Note: every value here is a machine-learned estimate of the named method's result; none was calculated or measured. Some random noise has been added.

In this work, the relaxed separation energy per unit area for Ce(111) on TiSi2(111) (C54 structure) with 5.2 atoms/nm² of B where the two meet (remark: not checked against measurements) at the ML-predicted r2SCAN level is 2.5 J/m².
In this work, the work of separation (relaxed, with the impurity staying on whichever surface gives the lower energy) for La(111)/Ti2N(101) (anti-rutile structure) with a sheet density of 1.3e15 O atoms per cm² between film and substrate (remark: not checked against measurements) at the ML-predicted r2SCAN level is 1.92 J/m².
For the La(001)-on-B-ended TiB2(0001) (aluminium diboride structure) interface carrying Al at a coverage of 1.14 ML (remark: this method has passed no lab check, and failed one on pairs that react), the ML-predicted r2SCAN+rVV10 impurity-modified work of separation is 4.1 J/m2.
The ML-predicted r2SCAN+rVV10 relaxed work of separation for the interface between Ir(111) and CaSnO3(001) (orthorhombic perovskite structure) containing S at an areal density of 3.4 nm^-2 (remark: this method failed a lab check: a work of adhesion's change between two substrates) is about 0.4 J/m².
ML-predicted r2SCAN puts the impurity-modified work of separation for the Pt(111)/WO3(010) (monoclinic tungsten trioxide structure) interface with Cl at 1 monolayer coverage (remark: not checked against measurements) at about 0.1 J/m².
At the ML-predicted r2SCAN+rVV10 level, the impurity-modified work of separation for an overlayer of Au(111) on Ti-ended tetragonal perovskite-type PbTiO3(100) with B at a dose of 1.4e15 cm^-2 at the buried interface (remark: this method failed a lab check: a work of adhesion's change between two substrates) is about 1.74 J/m².
For the relaxed separation energy per unit area for the interface between Au(001) and Fe2P-type Pd2Si(11-21) containing 2.8 Zr atoms per square nanometre (remark: not checked against measurements), the ML-predicted r2SCAN value is 1.4 J/m2.
Modelling Cr(110) on VSi-ended A15-type V3Si(001) with C at 1/2 monolayer coverage between them (remark: not checked against measurements) with ML-predicted r2SCAN, one finds that the relaxed separation energy per unit area is about 4.3 J/m².
With ML-predicted r2SCAN, the relaxed work of separation for Pd(001) deposited over an amount of Si equivalent to 0.62 ML on polar orthorhombic hafnia-type ZrO2(110) (remark: not checked against measurements) is about 1.3 J/m².
Property: relaxed separation work; system: the Ag(001)-on-C40-type TaSi2(11-21) interface carrying Mg at 6.9 atoms per nm² (remark: not checked against measurements); ML-predicted r2SCAN value: about 1.9 J/m2.
ML-predicted r2SCAN relaxed film-substrate work of separation for Ca(111) on ScB2(10-11) (aluminium diboride structure) with 1.00 ML of Mg where the two meet (remark: not checked against measurements): about 1.0 J/m2.
Question: For TiN(001) in contact with TiSi2(001) (C49 structure) across an interface containing 12.7 atoms of O per square nanometre (remark: not checked against measurements), what is the film-substrate work of separation (including relaxation, with the impurity remaining on the surface where it is more stable) in ML-predicted r2SCAN? Answer: about 1.4 J/m².
In the ML-predicted r2SCAN+rVV10 description of the TiN(001)/Ti-ended Ti3SiC2(0001) (312 MAX structure) stack with 6.2e14 P atoms per square centimetre between the layers (remark: this method has passed no lab check, and failed one on pairs that react), the interfacial work of separation is about 1.2 J/m².
